A fitted model's guesses.

Calculations on BiK3Pu2S6 in C2/m with ML-DFT-HSE06 yield an estimated band-gap energy of 2.66 eV.
Calculations on SrNb2O4 in Pbcm with ML-DFT-HSE06 yield an estimated band-gap energy of 1.84 eV.
With ML-DFT-HSE06, we obtain for GaIn3O10Ti2 in P63/mmc an estimated band-gap energy of 3.57 eV.
With ML-DFT-HSE06, we obtain for B2Cs3O6Pr in P-3m1 (remark: 4f levels left out) an estimated band-gap energy of 4.41 eV.
Calculations on Zn2InAsSe2 in Imm2 with ML-DFT-HSE06 yield an estimated band-gap energy of 1.48 eV.
Calculations on CdCu2GeO4 in I-42d with ML-DFT-HSE06 yield an estimated band-gap energy of 0.80 eV.
Calculations on CuScSi in Pnma with ML-DFT-HSE06 yield an estimated band-gap energy of 0.00 eV.
With ML-DFT-HSE06, we obtain for GaLaSe5Sr2 in Cmc21 an estimated band-gap energy of 1.91 eV.
Calculations on Cd2Ge3O8 in C2/m with ML-GW (G0W0@r²SCAN) yield an estimated band-gap energy of 4.16 eV.
With ML-DFT-HSE06, we obtain for IrOsY in Imma an estimated band-gap energy of 0.00 eV.
With ML-DFT-HSE06, we obtain for SrGa2Se4 in Cccm an estimated band-gap energy of 2.78 eV.
With ML-DFT-HSE06, we obtain for Cs3NbSe4 in I-43m an estimated band-gap energy of 2.91 eV.
Calculations on Br3Cs4I in Cmce with ML-DFT-HSE06 yield an estimated band-gap energy of 5.08 eV.
Calculations on Cd9OS11Zn3 in P1 with ML-DFT-HSE06 yield an estimated band-gap energy of 2.00 eV.
Calculations on Ir2Ni3Pt2Si3Y2 in P3m1 with ML-DFT-HSE06 yield an estimated band-gap energy of 0.00 eV.
With ML-DD-r²SCANH with spin-orbit coupling, we obtain for AlCl4I3 in Pmn21 an estimated band-gap energy of 3.14 eV.